Learned estimates of DFT results

ML-r2SCAN+U predicts that a neutral O-site vacancy (VO) in orthorhombic GaCrO3 in Pnma, #62 has a change in total cell magnetization due to one vacancy of 0.00 μB.
ML-DFT (r2SCAN) predicts that a neutral S vacancy in Si3Se2S4 in Fdd2 has a change in total cell magnetization due to one vacancy of 0.00 μB.
ML-r2SCAN+rVV10 gives a neutral Li-site vacancy (VLi) in monoclinic Li2HgSiSe2S2 in C2, #5 a change in total cell magnetization due to one vacancy of 0.57 μB.
ML-DFT (r2SCAN) gives a neutral C-site vacancy (VC) in hexagonal Ti6OC5 in P63/mcm, #193 a change in total cell magnetization due to one vacancy of 0.00 μB.
ML-r2SCAN+rVV10 predicts that a neutral Se-site vacancy (VSe) in monoclinic Zn3Al2Se6 in C2, #5 has a change in total cell magnetization due to one vacancy of 0.00 μB.
ML-DFT (r2SCAN) gives a neutral O-site vacancy (VO) in tetragonal Ti3ZrO8 in I-42m, #121 a change in total cell magnetization due to one vacancy of 0.00 μB.
ML-DFT (r2SCAN) predicts that a neutral N-site vacancy (VN) in cubic Ga6In2N in Fm-3m, #225 has a change in total cell magnetization due to one vacancy of 0.00 μB.
ML-DFT (r2SCAN) gives a neutral O-site vacancy (VO) in monoclinic Mg5B7O16 in P2/m, #10 a change in total cell magnetization due to one vacancy of -0.15 μB.